ML-r2SCAN+rVV10 with HSE06 band edges gives the KBr(110) (rock salt type)/Cu3Au(111) interface an n-type Schottky barrier height of 2.47 eV. ML-r2SCAN+rVV10 with HSE06 band edges gives the SiO2(111) (α-cristobalite structure)/Bi(0001) interface an n-type Schottky barrier height of 4.82 eV.